Calculated results with some random noise added

Calculations on a Sn atom occupying a Hf site next to a vacant O site in monoclinic HfO2 with approximate HSE06 yield a fixed-charge binding energy for Sn_Hf(0) + v_O(0) → Sn_Hf–v_O(0) of 2.18 eV.
With approximate HSE06, we obtain for the Ga_Zr-V_O complex in monoclinic ZrO2 in P21/c a E(+2/+1) − E_VBM of 0.35 eV.
Calculations on a C atom occupying an O site paired with a Ca_Ga substitution in β-Ga2O3 with approximate HSE06 (remark: the host may rearrange around C_O–Ca_Ga(+1)) yield a transition level below conduction band (+1/0) of 0.83 eV.
With approximate HSE06, we obtain for the nearest-neighbour configuration of one As atom in place of a host Si atom and a single C atom replacing Si in silicon a location of ε(+1/0) above the valence band edge of 0.35 eV.
Calculations on a vacant O site next to a V_O vacancy in InGaZnO4 in P2/m (an ordered alloy) with approximate HSE06 yield a +2/0 transition level relative to the CBM (downward) of 0.61 eV.
With approximate r2SCAN, we obtain for Si-site Se with an adjacent Si vacancy, q = +1 in 3C-SiC (unpaired electrons: 1) a hopping barrier for long-range diffusion (in all three dimensions) of 6.02 eV.
Calculations on the nearest-neighbour pair of the Fe_Ga substitutional defect and a single Sn atom replacing Ga in alpha-GaN with approximate HSE06 yield a binding energy in the neutral charge state of 0.81 eV.
Calculations on the Be_B-H_i pair in bulk hexagonal BN with approximate HSE06 yield a binding energy (positive if they attract) (between neutral defects) of 4.89 eV.
Calculations on the F_O-H_i complex in zircon-type ZrSiO4 with approximate HSE06 yield a fixed-charge binding energy for F_O(+1) + H_i(+1) → F_O–H_i(+2) of -0.28 eV.
Calculations on Sc on Al's site next to Sc on Al's site in wurtzite AlN in P63mc with approximate HSE06 yield a binding energy of the 0 complex of 0 eV.
Calculations on Ge on the Si site beside F at an O site in α-quartz SiO2 in P3221 with approximate HSE06 (remark: the host may rearrange around F_O(0)) yield a charge-neutral pair binding energy of 1.56 eV.
Calculations on B at a Ga site paired with a Li atom at an interstitial site in zinc-blende GaAs in F-43m with approximate HSE06 yield a binding energy at E_F = the valence band's top of -0.01 eV.
With approximate HSE06, we obtain for Zn on the Al site beside a C_O substitution in α-Al2O3 (remark: C_O–Zn_Al(-2) is lower with its parts further apart) a binding energy (positive if they attract) (C_O(-1) + Zn_Al(-1) → C_O–Zn_Al(-2)) of -0.69 eV.
Calculations on a complex of S replacing a C atom and a vacant C site in C in Fd-3m with approximate HSE06 yield a -1/-2 level relative to the VBM of 3.87 eV.
Calculations on an O atom occupying a N site paired with Si at a N site in β-Si3N4 with approximate HSE06 (remark: some electrons of O_N–Si_N(-4) may be the host's own; O_N–Si_N(-4) may not be converged) yield a ε(-2/-4) above the valence band maximum of 5.55 eV.
Calculations on B replacing a Be atom paired with Li on the Be site in wurtzite BeO with approximate HSE06 yield a fixed-charge binding energy for B_Be(+1) + Li_Be(0) → B_Be–Li_Be(+1) of 0.01 eV.
With approximate HSE06, we obtain for N on O's site next to N on O's site in Hf0.5Zr0.5O2 in hafnia's polar orthorhombic form, with Hf and Zr in alternate (001) planes a +2/+1 ionization level above the VBM of 2.2 eV.
With approximate HSE06, we obtain for F on O's site next to Sc on Mg's site in rock-salt MgO a +2/+1 level relative to the VBM of 5.15 eV.
Calculations on the Mg_Zn-Zn_i complex in wurtzite ZnO with approximate HSE06 (remark: Mg_Zn–Zn_i(+2) has rearranged away from the named sites) yield a binding energy (positive if they attract) (between neutral defects) of 0.2 eV.
With approximate HSE06, we obtain for a nearest-neighbor pair of F on the O site and a F_O substitution in rutile TiO2 (remark: sensitive to the host's soft mode) a binding energy for all-neutral constituents of 0.37 eV.
Calculations on the nearest-neighbour configuration of a vacancy on the O sublattice and a vacant Ge site in rutile GeO2 with approximate HSE06 (remark: v_Ge–v_O(+2) can rearrange into a lower defect; the host may rearrange around v_Ge–v_O(+2); a lower state of v_Ge–v_O(+2) may be missing; the host may rearrange around v_Ge–v_O(+1); v_Ge–v_O can rearrange into a lower defect) yield a +2/+1 charge-state transition energy above the VBM of 0.24 eV.
Calculations on Pt(i) [+2] in Y2O3 in Ia-3 (bixbyite) with approximate HSE06 yield a migration barrier (in all three dimensions) of 1.63 eV.
With approximate HSE06, we obtain for interstitial H beside Y in place of one Sn atom in litharge-type SnO a binding energy (Fermi level at mid-gap) of 0.56 eV.